Task: estimate the ML-HSE06 + SOC result for the interface of MgTe with Hg<sub>0.1875</sub>Cd<sub>0.8125</sub>Te, coherently strained to (001)-oriented CdTe.
Answer: predicted energy gap of the first layer 2.95 eV

Task: estimate the ML-DFT-r2SCAN result for Pd<sub>5</sub>In<sub>3</sub>Ti<sub>3</sub>Mg<sub>5</sub> (space group Pm).
Answer: interband contribution to ε<sub>2</sub> at 0.75 eV 45.2

Task: estimate the ML-r²SCAN+rVV10 result for PtCoO<sub>2</sub>(0001) [R-3m]/PdSi(011) [Pnma].
Answer: closest atomic contact across the interface 2.26 Å

Q: What does ML-r²SCAN+rVV10 give for melt-quenched amorphous GePSe (atomic ratio Ge:P:Se = 15:23:62) (remark: a learned potential made the glass)?
A: The mean bond length ⟨d⟩ is 2.336 Å.

Task: estimate the ML-r²SCAN + SOC result for CrCa<sub>2</sub>H<sub>7</sub> (space group C2/c).
Answer: magnitude of the conduction-band spin splitting 0.0 meV

Task: estimate the ML-DFT-r2SCAN result for Sn<sub>3</sub>Lu<sub>4</sub>O<sub>12</sub> (space group P1) (at 300 K).
Answer: isochoric heat capacity Cv 2.59 MJ/(m³ K)

Q: What does ML-r²SCAN+rVV10 shifted to the HSE06 gap give for Ca<sub>4</sub>PS<sub>2</sub>Br (space group P2/m)?
A: The real refractive index (589 nm) is 2.43.

Task: estimate the ML-DFT-r2SCAN result for MnRh3Al2 (space group P-3m1).
Answer: ρ<sub>calc</sub> 8.54 g cm⁻³

Q: What does ML-DFT-r2SCAN give for CoSc<sub>3</sub>Hf<sub>12</sub>N<sub>20</sub> (space group Pmm2)?
A: The optical reflectivity R at 550 nm is 27.7 %.

Q: What does ML-r²SCAN with HSE06 band edges give for an O-on-N antisite in Mg<sub>4</sub>P<sub>6</sub>N<sub>12</sub>O (space group I-43m) (in the growth that favours it most) (remark: further charges may be stable)?
A: The formation energy in the +1 charge state with the Fermi level at the valence band maximum is -1.59 eV.

Task: estimate the ML-r²SCAN+rVV10 result for Au<sub>2</sub>SiS<sub>4</sub> (space group I-42m).
Answer: reflectivity at the bottom of the spectral dip 7.9 %

Q: What does ML-DFT-r2SCAN give for Al<sub>13</sub>Mg (space group C2/m)?
A: The elastic stiffness constant C<sub>33</sub> is 120 GPa.

Q: What does ML-r²SCAN+rVV10 give for HgAl2Te4 (space group I-4) (at 300 K)?
A: The phonon thermal conductivity parallel to c is 1.94 W m⁻¹ K⁻¹.

Q: What does ML-r²SCAN+U give for V<sub>2</sub>Tl<sub>11</sub>U<sub>3</sub>Na<sub>3</sub>Cl<sub>32</sub> (space group P-1)?
A: The saturation magnetisation μ_0M_s is 0.056 T.

Q: What does ML-DFT-r2SCAN give for CoLa<sub>2</sub>Ge<sub>2</sub> (space group C2/m)?
A: The longitudinal wave velocity is 4.13 km/s.

Task: estimate the ML-r²SCAN+U result for V<sub>2</sub>TaSrO<sub>8</sub> (space group P1).
Answer: formation energy per atom including spin-orbit coupling -2.85 eV/atom